Neural-network predictions for materials that may not exist (not simulated directly).

[ML-DFT (r2SCAN)] NaSmTe2 [R-3m], neutral Te monovacancy, Te-rich: formation energy = 4.12 eV
[ML-r2SCANh] BiFe(BO3)2 [R-3], neutral O monovacancy, O-rich: formation energy = 4.96 eV
[ML-HSE06+D3] Gd2Mn3Se6 [C2/m], neutral Se vacancy, Se-rich: formation energy = 3.81 eV
[ML-r2SCAN+rVV10] Li3YBr6 (lithium yttrium bromide) [C2], neutral Li monovacancy, Li-rich: formation energy = 4.49 eV
[ML-DFT (r2SCAN)] Y2HfC2 [P-3m1], neutral C monovacancy, C-rich: formation energy = 1.90 eV
[ML-DFT (r2SCAN)] Sc2RuGa3 [R-3m], neutral Ru vacancy, Ru-rich: formation energy = 1.71 eV
[ML-r2SCAN+rVV10] Na2PbS2 [P-3], neutral Pb vacancy, Pb-rich: formation energy = 2.92 eV
[ML-DFT (r2SCAN)] LaCo2Pt2 [I4/mmm], neutral Co monovacancy, Co-rich: formation energy = 0.70 eV
[ML-DFT (r2SCAN)] KBiO(SO4) [P-1], neutral O monovacancy, O-rich: formation energy = 2.67 eV
[ML-DFT (r2SCAN)] YAl [Pm-3m], neutral Al vacancy, Al-rich: formation energy = 1.14 eV
[ML-r2SCAN+U] NbO2 (niobium dioxide) [P-1], neutral O monovacancy, O-rich: formation energy = 5.64 eV
[ML-DFT (r2SCAN)] CsCd3Sn2 [C2/m], neutral Cd monovacancy, Cd-rich: formation energy = 0.45 eV
[ML-DFT (r2SCAN)] MnNb2Co2B4 [Immm], neutral Mn monovacancy, Mn-rich: formation energy = 2.18 eV
[ML-r2SCAN+rVV10] Ca3Pb4S7 [R3], neutral S monovacancy, S-rich: formation energy = 3.25 eV
[ML-DFT (r2SCAN)] Mg2CdZnS4 [I222], neutral Cd vacancy, Cd-rich: formation energy = 4.52 eV
[ML-DFT (r2SCAN)] SrCd4Sn2 [P4_2/mnm], neutral Cd monovacancy, Cd-rich: formation energy = 0.39 eV
[ML-r2SCAN+rVV10] K6PaAs3O [P2_13], neutral K monovacancy, K-rich: formation energy = 1.38 eV
[ML-DFT (r2SCAN)] TaS (tantalum monosulfide) [Pnma], neutral Ta monovacancy, Ta-rich: formation energy = 0.16 eV
[ML-DFT (r2SCAN)] ThRh2Ge2 [I4/mmm], neutral Th monovacancy, Th-rich: formation energy = 3.74 eV
[ML-DFT (r2SCAN)] Ca8Pt5 [Amm2], neutral Ca vacancy, Ca-rich: formation energy = 1.77 eV
[ML-DFT (r2SCAN)] Ba3Co4Ga4 [I-42m], neutral Co monovacancy, Co-rich: formation energy = 0.16 eV
[ML-DFT (r2SCAN)] Rb4TlF5 [I4], neutral F monovacancy, F-rich: formation energy = 5.69 eV
[ML-r2SCAN+rVV10] CaAs2Se4 [Pc], neutral Se monovacancy, Se-rich: formation energy = 1.16 eV
[ML-DFT (r2SCAN)] CaCSeO5 [Pbca], neutral Se vacancy, Se-rich: formation energy = 4.42 eV